Machine-learning estimates, not calculations

estimated r2SCAN+rVV10 run on P-3m1 PtTe2(0001) on Pnma SrY2O4(001) (remark: this method failed a lab check: work of separation) finished: work of separation = 0.5 J/m²
estimated r2SCAN+rVV10 run on ZnIn₂Te₄(100)/InAs(100) stack finished: work of separation = 1.3 J/m²
estimated r2SCAN+rVV10 run on TiSi₂(010) [Cmcm]/MgAu(100) stack finished: work of separation = 2.3 J/m²
estimated r2SCAN+rVV10 run on β-W(110)/Gd₂Ti₂O₇(110) stack (remark: this method failed a lab check: work of separation) finished: work of separation = 2 J/m²
estimated r2SCAN+rVV10 run on Ni₂Si(101)/IrGe(101) stack finished: work of separation = 4.1 J/m²
estimated r2SCAN+rVV10 run on Cmcm NiB(111) on Fm-3m BaF2(111) (remark: this method failed a lab check: work of separation) finished: work of separation = 0.6 J/m²
estimated r2SCAN+rVV10 run on Cu₃Sn(100)/As(0001) stack finished: work of separation = 0.9 J/m²
estimated r2SCAN+rVV10 run on Ac(110)/In(110) stack finished: work of separation = 2 J/m²
estimated r2SCAN+rVV10 run on Nb₂O₅(111)/hexagonal CdS(11-20) stack finished: work of separation = 0.5 J/m²
estimated r2SCAN+rVV10 run on MgAs₄(101)/BaO(100) stack finished: work of separation = 0.7 J/m²
estimated r2SCAN+rVV10 run on Rb₂CaH₄(001)/Ba₃P₄(100) stack finished: work of separation = 0.4 J/m²
estimated r2SCAN+rVV10 run on 1T'-MoTe₂(001)/RbLuSe₂(10-14) stack (remark: this method failed a lab check: work of separation) finished: work of separation = 0.3 J/m²
estimated r2SCAN+rVV10 run on Sb₂Te(0001)/CdF₂(110) stack (remark: this method failed a lab check: work of separation) finished: work of separation = 0.5 J/m²
estimated r2SCAN+rVV10 run on Cr₃C₂(100)/Bi₂SiO₅(100) stack (remark: this method failed a lab check: work of separation) finished: work of separation = 3.5 J/m²
estimated r2SCAN+rVV10 run on I4/mcm Hf2Si(211) on Im-3m Nb(110) finished: work of separation = 4.4 J/m²
estimated r2SCAN+rVV10 run on TaIr₃(110)/Ru(0001) stack finished: work of separation = 5 J/m²
estimated r2SCAN+rVV10 run on Ti(0001)/Zn₂V₂O₇(021) stack (remark: this method failed a lab check: work of separation) finished: work of separation = 4.3 J/m²
estimated r2SCAN+rVV10 run on NiSi(011)/Ta₂GaC(0001) stack finished: work of separation = 4.8 J/m²
estimated r2SCAN+rVV10 run on InP(110)/MgTe₂O₅(110) stack finished: work of separation = 0.6 J/m²
estimated r2SCAN+rVV10 run on ZrSiS(001)/BaTe₃(001) stack (remark: this method failed a lab check: work of separation) finished: work of separation = 0.3 J/m²
estimated r2SCAN+rVV10 run on Pnma Ir2Si(010) on F-43m LiAlGe(110) (remark: this method failed a lab check: work of separation) finished: work of separation = 2.9 J/m²
estimated r2SCAN+rVV10 run on cubic TaN(100)/BiOBr(001) stack (remark: this method failed a lab check: work of separation) finished: work of separation = 0.6 J/m²
estimated r2SCAN+rVV10 run on P4/mbm Hf3Ge2(111) on I4/mmm WSi2(110) finished: work of separation = 3.8 J/m²
estimated r2SCAN+rVV10 run on Ti₃AlN(110)/β-W(110) stack finished: work of separation = 5.3 J/m²